Predictions of a model fitted to DFT for materials that may not exist (not simulated directly)

## P₂TeO₆F₂ in P3̄
ML-r2SCAN+rVV10 results
hole effective mass mh*: 3.4 m_e

## Sr₂Hf₂Zn₁₂SiN₁₄ in C2/c
ML-r2SCAN results
hole effective mass mh*: 1.75 m_e

## Ti2Si3Ge4O18 in P-1
ML-r2SCAN results
hole effective mass mh*: 2.54 m_e

## K₂HfOF₅ in Pnma
ML-r2SCAN+U+rVV10 results
hole effective mass mh*: 27.9 m_e

## CsK₂Ac₂TlO₆ in C2/m
ML-r2SCAN results
hole effective mass mh*: 3.2 m_e

## Rb₂ZnSiTe₄ in I4̄2m
ML-r2SCAN+rVV10 results
hole effective mass mh*: 0.84 m_e

## FrAgCl₂ in Cmcm
ML-r2SCAN+rVV10 results
hole effective mass mh*: 1.59 m_e

## AlZn₂In₃Te₆S₂ in P1̄
ML-r2SCAN results
hole effective mass mh*: 0.73 m_e

## RbGdBeS3 in Cmcm
ML-r2SCAN+rVV10 results
hole effective mass mh*: 1.11 m_e

## Sn2InScF8 in P2/m
ML-r2SCAN results
hole effective mass mh*: 1.89 m_e

## Li₄NiSbO₆ in C2
ML-r2SCAN+U results
hole effective mass mh*: 4.0 m_e

## C8H10O4 in P-1
ML-r2SCAN+rVV10 results
hole effective mass mh*: 5.3 m_e

## Y₂NCl₃ in C2/m
ML-r2SCAN results
hole effective mass mh*: 3.8 m_e

## Ra2SbCl in R-3m
ML-r2SCAN+rVV10 results
hole effective mass mh*: 2.97 m_e

## CaCdSe₂ in P2₁2₁2₁
ML-r2SCAN+rVV10, without spin-orbit coupling, averaged at 300 K, over all directions results
direction-averaged hole mass: 1.19 m_e

## Na₂FeScO₄ in P3̄m1
ML-r2SCAN+U results
hole effective mass mh*: 3.9 m_e

## C24H40Br2O12 in P-1
ML-r2SCAN+rVV10 results
hole effective mass mh*: 12.7 m_e

## MgZnTe2 in Pna21
ML-r2SCAN+rVV10 results
hole effective mass mh*: 0.85 m_e

## Zr2TiO6 in Fddd
ML-r2SCAN results
hole effective mass mh*: 2.19 m_e

## C₁₈H₁₀FeN₆Co in Pnnm
ML-r2SCAN+rVV10 results
hole effective mass mh*: 4.9 m_e

## Sb5GaS7 in P21/m
ML-r2SCAN results
hole effective mass mh*: 0.75 m_e

## Na₂FrHTe in P4/mmm
ML-r2SCAN+rVV10 results
hole effective mass mh*: 1.02 m_e

## Ge₁₆H₂₆Br₄I₂O₈Pt in P1̄
ML-r2SCAN+rVV10 results
hole effective mass mh*: 4.6 m_e

## Rb₂GeCl₅F in I4mm
ML-r2SCAN+rVV10 results
hole effective mass mh*: 1.77 m_e